Neural-network predictions for materials that may not exist (not first-principles results):

## Fe2IrSi (P4mm), diffusion of interstitial Fe, path: the easiest
ML-r2SCAN on a learned potential's paths results
barrier height for migration: 0.46 eV

## BiHfNbO6 (P42nm), V(O) migration, ion charge: -2, path: the easiest
ML-r2SCAN on a learned potential's paths results
barrier height for migration: 0.92 eV

## Sr2CuSi2O7 (P-421m), V(Sr) migration, ion charge: 3, path: the easiest
ML-r2SCAN on a learned potential's paths results
barrier height for migration: 1.37 eV

## Li2O2 (Immm), diffusion of interstitial O, ion charge: 3, path: the easiest
ML-HSE06 on a learned potential's paths results
barrier height for migration: 0.72 eV

## BN (Fm-3m), diffusion of interstitial B, ion charge: 3, path: the easiest
ML-r2SCAN on a learned potential's paths results
barrier height for migration: 0.96 eV

## CaGaAlSe4 (I-4), diffusion of interstitial Ca, ion charge: 1, path: the easiest
ML-r2SCAN on a learned potential's paths results
barrier height for migration: 0.67 eV

## BaPu2F8 (P-1), diffusion of interstitial F, ion charge: 1, path: the easiest
ML-r2SCAN+U on a learned potential's paths results
barrier height for migration: 0.37 eV

## YSb3Te6 (R-3m), diffusion of interstitial Y, ion charge: 3, path: the easiest
ML-r2SCAN+rVV10 on a learned potential's paths results
barrier height for migration: 1.16 eV